About these data: all values are estimated by a machine-learned model of the named method and are neither calculated nor measured. Some random noise has been added.

We report the ML-HSE E_bind (energy cost of separating the pair) for neutral defects for the Ag–Fe complex (Ag_i–Fe_C) in C (Fd-3m) as 7.68 eV.
Question: For H substituting for O next to the C interstitial in hafnium zirconate (HfZrO4) (Pc, an ordered alloy), what is the binding energy (neutral defects, energy cost of separating the pair) in ML-HSE? Answer: 1.3 eV.
Next is the Nb3Ga/Si(111) interface with the antimony-on-Si substitution (remark: an idealized interface), where ML-r²SCAN puts the interface segregation energy at -0.6 eV.
ML-HSE | a silver atom occupying a germanium lattice site complexed with a carbon atom occupying a germanium lattice site in zinc blende SiGe (an ordered alloy) | binding energy (> 0 is attractive) for neutral defects | -0.2 eV
We consider Pd_i-Ga_Ge in diamond-cubic germanium (Fd-3m), for which the ML-HSE binding energy (positive if they attract) (between neutral defects) is about 1.1 eV.
If you need the binding energy (neutral pair from neutral constituents, energy released on pairing) for Bi on P's site next to C on P's site in zinc-blende InP (F-43m), ML-HSE gives about 0.4 eV.
Within ML-HSE, the association energy (positive means attraction) for neutral pair from neutral constituents for the magnesium-lanthanum pair (Mg<sub>Ge</sub>–La<sub>Ge</sub>) in zinc-blende SiGe (chemically ordered alloy) comes to about 1.6 eV.
Within ML-r²SCAN, the dopant segregation energy for one silver atom in an interstitial position at the buried interface of Yb3Ge5-covered SiGe(001) (remark: an idealized interface) comes to -2.0 eV.
Turning to the Ni(Si)-Hf(i) associate in zinc-blende Si0.5Ge0.5 (alloy in an ordered configuration), the ML-HSE complex binding energy for neutral defects (positive = bound) amounts to 2.3 eV.
Here the neutral-interstitial binding energy for an extra palladium atom between lattice sites trapped by a vacancy with one Sb on neighbouring lattice sites in diamond cubic Si (Fd-3m) is given by ML-HSE as about 3.5 eV.
When B-site As next to N-site F in hexagonal BN is treated with ML-HSE, the E_b (neutral defects, positive means attraction) is 4.89 eV.
We report the ML-r²SCAN+rVV10 work of separation (relaxed, with the impurity staying on whichever surface gives the lower energy) for the Ga(010)/WSi-terminated W5Si3-structured W5Si3(110) interface after the addition of 8.0e14 sulfur atoms per square centimetre (remark: this method has passed no lab check, and failed one on pairs that react) as 1.0 J/m^2.
For a nearest-neighbor Agᵢ–Hf_Ge pair in diamond-cubic germanium, the E_bind for neutral pair from neutral constituents (energy cost of separating the pair) expected from ML-HSE is 2.1 eV.
Within the ML-HSE approximation, the interstitial detachment energy (cost of moving the added interstitial far from the cluster, all species neutral) for the defect in diamond cubic Si (Fd-3m) made by adding the Fe_i defect to a single P2V defect takes the value about 3.4 eV.
What does ML-r²SCAN give for the dopant segregation energy (best interface site relative to the semiconductor interior, negative if the interface is preferred) of a single sulfur atom replacing Ge at an interface site in the Tl/Ge(110) stack (remark: an idealized interface)? -2.40 eV.
We report the ML-HSE binding energy (positive if they attract) (between neutral defects) for N at an interstitial site neighboring P replacing S in zinc-blende ZnS (F-43m) as 2.44 eV.
Entry for an O–O defect pair (O_i–O_i) in quartz (silica) (#154): ML-HSE binding energy of the complex (neutral pair from neutral constituents, positive means attraction) = 1.1 eV.
